Predictions of a model fitted to DFT (not simulated directly).

Calculations on intermetallic Y5Zn4 in Cmce, orthorhombic with ML-DFT (r2SCAN) (remark: without LO-TO splitting) yield a highest zone-center phonon of 180 cm-1. With ML-DFT (r2SCAN), we obtain for Sc3SbO3 in C2/c (remark: without LO-TO splitting) a highest zone-center phonon of 596 cm-1. With ML-r²SCAN+rVV10, we obtain for the potassium cerium actinium sulfide K4CeAc3S8 in R-3m, rhombohedral (remark: without LO-TO splitting) a highest zone-center phonon of 249 cm-1. With ML-DFT (r2SCAN), we obtain for the calcium copper nickel telluride CaCuNiTe3 in Immm, orthorhombic (remark: without LO-TO splitting) a highest zone-center phonon of 224 cm-1. With ML-DFT (r2SCAN), we obtain for AlGaFe2Ni2O8 in P-1 (remark: without LO-TO splitting) a highest zone-center phonon of 720 cm-1. Calculations on C12H8N4O in Fdd2, orthorhombic with ML-hybrid DFT (HSE06) (remark: without LO-TO splitting) yield a highest zone-center phonon of 3282 cm-1. With ML-r²SCAN+rVV10, we obtain for the magnesium zinc telluride MgZn3Te4 in Pbcm, orthorhombic (remark: without LO-TO splitting) a highest zone-center phonon of 284 cm-1. With ML-DFT (r2SCAN), we obtain for NaSr4Be2Zr2B6O18ICl2 in P42nm, tetragonal (remark: without LO-TO splitting) a highest zone-center phonon of 1417 cm-1. With ML-DFT (r2SCAN), we obtain for the tantalum iron carbide Ta2Fe6C in I4/mmm, tetragonal (remark: without LO-TO splitting) a highest zone-center phonon of 725 cm-1. With ML-hybrid DFT (HSE06), we obtain for Nd8GaAl7O24 in R-3 (remark: without LO-TO splitting) a highest zone-center phonon of 793 cm-1. With ML-DFT (r2SCAN), we obtain for the lithium oxide Li2O in Fm-3m, cubic (remark: without LO-TO splitting) a highest zone-center phonon of 527 cm-1. With ML-hybrid DFT (HSE06), we obtain for the potassium uranium molybdenum oxide K2U2MoO10 in P21/c, monoclinic (remark: without LO-TO splitting) a highest zone-center phonon of 957 cm-1. Calculations on B2SnO5 in Cmcm, orthorhombic with ML-DFT (r2SCAN) (remark: without LO-TO splitting) yield a highest zone-center phonon of 1418 cm-1. Calculations on intermetallic La5Mg4In in P4/mmm, tetragonal with ML-DFT (r2SCAN) (remark: without LO-TO splitting) yield a highest zone-center phonon of 204 cm-1. Calculations on AuCAs in P-3, trigonal with ML-DFT (r2SCAN) (remark: without LO-TO splitting) yield a highest zone-center phonon of 1495 cm-1. Calculations on the lanthanum aluminum gallium oxide La3Al2Ga3O12 in P21/c, monoclinic with ML-DFT (r2SCAN) (remark: without LO-TO splitting) yield a highest zone-center phonon of 799 cm-1. Calculations on BaZn2SeO2 in R3m, rhombohedral with ML-DFT (r2SCAN) (remark: without LO-TO splitting) yield a highest zone-center phonon of 557 cm-1. With ML-r²SCAN+D4, we obtain for the sodium iodide Na7I8 in C2/m, monoclinic (remark: without LO-TO splitting) a highest zone-center phonon of 176 cm-1. Calculations on NaCaAl2S2F5 in Cm, monoclinic with ML-DFT (r2SCAN) (remark: without LO-TO splitting) yield a highest zone-center phonon of 677 cm-1. Calculations on In8TeS7 in R3m, rhombohedral with ML-r²SCAN+rVV10 (remark: without LO-TO splitting) yield a highest zone-center phonon of 306 cm-1. Calculations on the lithium niobium oxide Li5NbO5 in C2/m, monoclinic with ML-r²SCANh (remark: without LO-TO splitting) yield a highest zone-center phonon of 796 cm-1. With ML-hybrid DFT (HSE06), we obtain for AuSn5Se4 in P-6m2 (remark: without LO-TO splitting) a highest zone-center phonon of 159 cm-1. Calculations on KSnH3 in P21212 with ML-DFT (r2SCAN) (remark: without LO-TO splitting) yield a highest zone-center phonon of 1906 cm-1. Calculations on intermetallic Ti2Cd4Fe3Ni13 in Amm2, orthorhombic with ML-DFT (r2SCAN) (remark: without LO-TO splitting) yield a highest zone-center phonon of 321 cm-1. Calculations on Bi2Ge2Se5 in P-3m1, trigonal with ML-r²SCAN+rVV10 (remark: without LO-TO splitting) yield a highest zone-center phonon of 196 cm-1. Calculations on the magnesium mercury sulfide MgHgS2 in P-4m2, tetragonal with ML-HSEsol (remark: without LO-TO splitting) yield a highest zone-center phonon of 341 cm-1. With ML-DFT (r2SCAN), we obtain for the gallium aluminum nitride GaAl4N5 in P3m1, trigonal (remark: without LO-TO splitting) a highest zone-center phonon of 809 cm-1. With ML-DFT (r2SCAN), we obtain for Gd3Cr5B2S10O5 in C2/m, monoclinic (remark: without LO-TO splitting) a highest zone-center phonon of 1229 cm-1. With ML-DFT (r2SCAN), we obtain for the sodium calcium protactinium oxide NaCaPaO4 in Imma, orthorhombic (remark: without LO-TO splitting) a highest zone-center phonon of 656 cm-1. With ML-r²SCAN+rVV10, we obtain for the cadmium gallium selenide Cd3Ga2Se6 in P1, triclinic (remark: without LO-TO splitting) a highest zone-center phonon of 257 cm-1. With ML-r²SCAN+rVV10, we obtain for Cu2CdSnTe3S in Cm (remark: without LO-TO splitting) a highest zone-center phonon of 292 cm-1. With ML-DFT (r2SCAN), we obtain for the nickel palladium oxide NiPd3O8 in P4332, cubic (remark: without LO-TO splitting) a highest zone-center phonon of 631 cm-1.